Crystal & Space group & System & Theory & Remark & Ionization energy [eV] \\
\hline
Ra2HgO3 & No. 166 & (10-14)-oriented surface & ML-DFT (r2SCAN) & - & 3.72 \\
K2CuAlAs2 & No. 72 & (100)-oriented surface & ML-DFT (r2SCAN) & - & 1.96 \\
VFe15P64 & No. 129 & (100)-oriented surface & ML-DFT (r2SCAN) & - & 5.14 \\
Ni2GaAlS5 & No. 12 & (201)-oriented surface & ML-r2SCAN+rVV10 & - & 5.77 \\
GePdW2Se2O13 & No. 19 & (101)-oriented surface & ML-DFT (r2SCAN) & - & 6.84 \\
erbium orthoaluminate & No. 74 & (121)-oriented surface & ML-DFT (r2SCAN) & 4f levels left out & 6.79 \\
indium zinc sulfide & No. 111 & (101)-oriented surface & ML-r2SCAN+rVV10 & - & 6.48 \\
KYNb2O7 & No. 14 & (001)-oriented surface & ML-r2SCAN+rVV10 & - & 6.26 \\
K2ZnZrSeS3 & No. 8 & (201)-oriented surface & ML-DFT (r2SCAN) & - & 4.73 \\
Ca6SbAs3 & Pm & (11-1) surface & ML-DFT (r2SCAN) & - & 3.34 \\
WMoSe4 & No. 164 & (0001)-oriented surface & ML-r2SCAN+rVV10 & - & 5.28 \\
Zn2SeO & I-42d & (110) surface & ML-DFT (r2SCAN) & - & 6.02 \\
K3TbCl6 & No. 14 & (011)-oriented surface & ML-DFT (r2SCAN) & 4f levels left out & 6.79 \\
C13H17NO4 & P-1 & (001) surface & ML-r2SCAN+rVV10 & - & 5.16 \\
Tl2Ga7B2N11 & No. 5 & (021)-oriented surface & ML-DFT (r2SCAN) & - & 5.41 \\
diphosphorus trioxide & No. 33 & (120)-oriented surface & ML-r2SCAN+rVV10 & - & 6.29 \\